Approximate values from a learned model for known or invented materials:

According to ML-r2SCAN, Mg₃SiO₅ in P6₃mc has a distance to the next conduction band of 1.38 eV.
According to ML-r2SCAN, the lanthanum ruthenium germanide La₈Ru₂Ge in C2/m has a magnetisation of 0.030 T.